Machine-learning estimates, not calculations

| compound | symmetry | case | method | remark | result |
|---|---|---|---|---|---|
| hafnon (HfSiO4) | - | complex of copper substituting for silicon and a vacant oxygen site | surrogate HSE06 | - | pair binding energy at total charge -3 1.17 eV |
| monoclinic Ga2O3 | - | nearest-neighbour configuration of a single N atom replacing O and substitutional Sc on the Ga site | ML-estimated HSE06 | shallow levels aren't counted | transition level above valence band (+2/+1) 1 eV |
| monoclinic HfO2 | P21/c | nearest-neighbour pair of the V_Hf defect and the Cu-on-Hf substitution | ML-HSE06 | shallow levels aren't counted | ε(-2/-3) referenced to the valence band edge 2.21 eV |
| β-SiC | - | In replacing a C atom paired with substitutional Zn on the C sublattice | ML-predicted HSE06 | - | binding energy (positive if they attract) (In_C(0) + Zn_C(0) → In_C–Zn_C(0)) 1.54 eV |
| SiGe, ordered as zinc blende (the real alloy is random) | - | nearest-neighbor pair of an O atom at an interstitial site and As in place of one Ge atom | estimated HSE06 | - | binding energy (positive if they attract) (As_Ge(+1) + O_i(0) + 2 e⁻ → As_Ge–O_i(-1)) 0.16 eV |
| crystalline InGaZnO4, with Ga and Zn ordered in rows | - | complex of beryllium replacing an indium atom and silicon on the indium site | estimated HSE06 | shallow levels aren't counted | +1/0 charge-state transition energy above the VBM 0.68 eV |
| diamond | - | N_C substitutional defect with the F interstitial as its nearest neighbour | ML-predicted HSE06 | shallow levels aren't counted | E(0/-1) − E_VBM 4.62 eV |
| silicon | - | Ba on the Si sublattice with P on the Si sublattice as its nearest neighbour | surrogate HSE06 | - | charge-conserving binding energy for Ba_Si(-2) + P_Si(+1) → Ba_Si–P_Si(-1) 1.63 eV |
| AlN | P63mc | P_N bound to a nearest-neighbour N vacancy carrying total charge -1, wurtzite | ML-predicted HSE06 | - | kinetic barrier to long-range diffusion 5.03 eV |
| θ-Al2O3 | C2/m | P on the O sublattice and Ni at a site normally held by Al side by side | estimated HSE06 | - | fixed-charge binding energy (q = +3) 2.97 eV |
| zinc-blende GaAs | F-43m | Fe_Ga-Zn_Ga pair | estimated HSE06 | - | binding energy evaluated at the conduction band's bottom -0.3 eV |
| tetragonal SrTiO3 | I4/mcm | complex of Si at a Sr site and a Ti vacancy | estimated HSE06 | - | binding energy (Fermi level at the host's own trapped hole's level) 0.46 eV |
| monoclinic ZrO2 | - | substitutional Hf on the Zr site paired with one W atom in place of a host Zr atom at nearest-neighbour distance | estimated HSE06 | - | binding energy with the Fermi level at the conduction band's bottom -0.02 eV |
| β-Si3N4 | - | Al on Si's site next to Zr on Si's site | surrogate HSE06 | shallow levels aren't counted | position of the 0/-1 level above the VBM 0.69 eV |
| BN | F-43m | Nb in place of one B atom next to a missing B atom | ML-HSE06 | - | stabilization energy of the pair in Nb_B(+2) + v_B(0) → Nb_B–v_B(+2) 1.53 eV |
| bixbyite Sc2O3 | - | +2 state of Te_O + V_O complex | estimated r2SCAN | - | diffusion barrier 2.59 eV |